At the ML-r2SCAN level, Sr2Ca3Si2N6 (space group No. 12) shows a DOS effective mass m*_DOS (holes) of 2.3 m₀. According to ML-r2SCAN, K2ErWO4(PO4) (space group No. 73) has a DOS effective mass m*_DOS (holes) of 12 m₀. At the ML-r2SCAN level, Sr17Zn4Ge6P22 (space group No. 42) shows a DOS effective mass m*_DOS (holes) of 1.5 m₀. At the ML-r²SCAN+U+rVV10 level, Na5CrCl8 (space group No. 65) shows a DOS effective mass m*_DOS (holes) of 7 m₀. At the ML-r2SCAN level, RbHSeO4 (space group P212121) shows a DOS effective mass m*_DOS (holes) of 17 m₀. According to ML-r2SCAN, Rb6Zn2GeC3O12 (space group No. 2) has a DOS effective mass m*_DOS (holes) of 14 m₀. According to ML-r2SCAN, Nd4O4Po3 (space group Amm2) has a DOS effective mass m*_DOS (holes) of 1.8 m₀. At the ML-r²SCAN+U+rVV10 level, Y3VI8 (space group No. 166) shows a DOS effective mass m*_DOS (holes) of 5 m₀. According to ML-r²SCAN+rVV10, C10H10N2O7S2Zn2 (space group No. 15) has a DOS effective mass m*_DOS (holes) of 8 m₀. According to ML-r²SCAN+rVV10, C9H14MgF3NaO10 (space group No. 2) has a DOS effective mass m*_DOS (holes) of 14 m₀. According to ML-r²SCAN+rVV10, Mn3SiSe5 (space group No. 72) has a DOS effective mass m*_DOS (holes) of 1.9 m₀. At the ML-r2SCAN level, Al4O(AsO4)2 (space group No. 14) shows a DOS effective mass m*_DOS (holes) of 7 m₀. According to ML-r²SCAN+rVV10, Rb2GeTe3 (space group P-1) has a DOS effective mass m*_DOS (holes) of 2.6 m₀. At the ML-r²SCAN+U level, Ba6V3SiS14 (space group No. 139) shows a DOS effective mass m*_DOS (holes) of 3.7 m₀. At the ML-r²SCAN+U level, RbCuCrF6 (space group C2) shows a DOS effective mass m*_DOS (holes) of 20 m₀. At the ML-r²SCAN+U level, MgGe2O4 (space group Pbcm) shows a DOS effective mass m*_DOS (holes) of 3.1 m₀. According to ML-r²SCAN+rVV10, Se7H7CuBrO6 (space group No. 15) has a DOS effective mass m*_DOS (holes) of 7 m₀. According to ML-r²SCAN+rVV10, AgBe2GaTe4 (space group No. 121) has a DOS effective mass m*_DOS (holes) of 0.9 m₀. At the ML-r²SCAN+rVV10 level, C32H22Ta2Cl4O2 (space group P-1) shows a DOS effective mass m*_DOS (holes) of 9 m₀. According to ML-r2SCAN, NaTaAs2S6 (space group No. 42) has a DOS effective mass m*_DOS (holes) of 2.6 m₀. At the ML-r²SCAN+U+rVV10 level, BaS2O6F2 (space group No. 147) shows a DOS effective mass m*_DOS (holes) of 14 m₀. According to ML-r2SCAN, CaRuOF4 (space group No. 57) has a DOS effective mass m*_DOS (holes) of 13 m₀. According to ML-r2SCAN, SiIrTe (space group No. 4) has a DOS effective mass m*_DOS (holes) of 1.4 m₀. At the ML-r²SCAN+U level, La9Ti2Al6Fe5O33 (space group No. 164) shows a DOS effective mass m*_DOS (holes) of 8 m₀. According to ML-r2SCAN, CaZnOS (space group No. 19) has a DOS effective mass m*_DOS (holes) of 1.9 m₀. At the ML-r2SCAN level, BaCaPtOF6 (space group No. 167) shows a DOS effective mass m*_DOS (holes) of 11 m₀. According to ML-r²SCAN+U, MnZrF6 (space group No. 132) has a DOS effective mass m*_DOS (holes) of 17 m₀. According to ML-r2SCAN, FrCAs7 (space group P212121) has a DOS effective mass m*_DOS (holes) of 3.5 m₀. At the ML-r2SCAN level, Sr4Si2Sn2Te3O18 (space group No. 15) shows a DOS effective mass m*_DOS (holes) of 9 m₀. According to ML-r²SCAN+rVV10, Li4Be3Si2Ag2GeTe12 (space group No. 12) has a DOS effective mass m*_DOS (holes) of 1.2 m₀. According to ML-r²SCAN+rVV10, RbK3SnSb2 (space group No. 194) has a DOS effective mass m*_DOS (holes) of 5 m₀. At the ML-r2SCAN level, FrNa2Cd2F7 (space group No. 139) shows a DOS effective mass m*_DOS (holes) of 6 m₀.